ML-r2SCAN meta-GGA gives Si-Ni-H-N glass (32 at.% Ni, 27 at.% H and 8 at.% N, balance Si, ρ = 2.413 g/cm³) (remark: a learned potential made the glass) a static dielectric constant ε0 of 14.
ML-r2SCAN meta-GGA gives phosphorus aluminum germanium oxide glass (P0.46Al0.43Ge0.11O2.015) (remark: a learned potential made the glass) a static dielectric constant ε0 of 5.2.
ML-r2SCAN meta-GGA predicts that tin indium tungsten oxide glass (Sn0.51In0.31W0.18O2.025) (remark: a learned potential made the glass) has a static dielectric constant ε0 of 15.
ML-r2SCAN meta-GGA predicts that amorphous Si51Te25S24 (remark: a learned potential made the glass) has a static dielectric constant ε0 of 9.
ML-r2SCAN meta-GGA gives amorphous Ni66Ba29La5 oxide (remark: a learned potential made the glass) a static dielectric constant ε0 of 14.
ML-r2SCAN meta-GGA predicts that Si25.1Sr16.7O40.7N17.5 glass (remark: a learned potential made the glass) has a static dielectric constant ε0 of 10.
ML-r2SCAN meta-GGA predicts that Nb-Y-O glass (cation ratio Nb:Y = 82:18) (remark: a learned potential made the glass) has a static dielectric constant ε0 of 22.
ML-r2SCAN meta-GGA predicts that Se-S-As glass (23 at.% S and 8 at.% As, balance Se) (remark: a learned potential made the glass) has a static dielectric constant ε0 of 7.4.